Estimated by a model fitted to DFT

compound; symmetry; system; functional; remark; result
wurtzite AlN; P63mc; interstitial H atom in the first coordination shell of one Te atom in place of a host N atom; ML-estimated HSE06; shallow levels aren't counted; E_C − ε(+2/0) 2.93 eV
θ-Al2O3; C2/m; Li_Al substitution beside Fe replacing an Al atom; ML-predicted HSE06; shallow levels aren't counted; depth of the +1/0 level below the CBM 5.98 eV